crystal & theory & remark & interfacial work of separation [J m-2] \\
\hline
Sn(100) on IrSi(011) (MnP structure) & ML-r²SCAN+rVV10 & this method failed a lab check & 1.77 \\
Ni(111) on B-ended ScB2(0001) (aluminium diboride structure) & ML-r²SCAN+rVV10 & this method failed a lab check & 5.45 \\
Cu(001)/Ti-terminated CaTiO3(010) stack & ML-r²SCAN+rVV10 & this method failed a lab check & 1.24 \\
Cu(001)/Ti-terminated Ti2AlN(0001) stack & ML-r²SCAN+rVV10 & this method failed a lab check & 4.44 \\
Pt(111)/LaAlO3(10−10) stack & ML-r²SCAN+rVV10 & this method failed a lab check & 1.13 \\
Cu(111)/NbSi2(11−21) stack & ML-r²SCAN+rVV10 & this method failed a lab check & 3.20 \\
Al(111)/rutile-type SiO2(110) stack & ML-r²SCAN+rVV10 & this method failed a lab check & 0.88 \\
Fe(110)/BaSO4(100) stack & ML-r²SCAN+rVV10 & this method failed a lab check & 0.68 \\
Nb(110) on W-ended WC(0001) (tungsten carbide structure) & ML-r²SCAN+rVV10 & this method failed a lab check & 5.22 \\
Be(0001)/TiAl-terminated Ti3AlC(001) stack & ML-r²SCAN+rVV10 & this method failed a lab check & 2.96 \\
Au(111)/BaO(001) stack & ML-r²SCAN+rVV10 & this method failed a lab check & 0.80 \\
CoAl(110)/AlPO4(10−12) stack & ML-r²SCAN+rVV10 & this method failed a lab check & 0.66 \\
TiN(001) on CaMoO4(112) (scheelite structure) & ML-r²SCAN+rVV10 & this method failed a lab check & 0.98 \\
Al(111)/graphite-type C(0001) stack & ML-r²SCAN+rVV10 & this method failed a lab check & 0.35 \\
In(101)/TeO2(100) stack & ML-r²SCAN+rVV10 & this method failed a lab check & 0.55 \\
Y(0001)/C-terminated WC(0001) stack & ML-r²SCAN+rVV10 & this method failed a lab check & 5.66 \\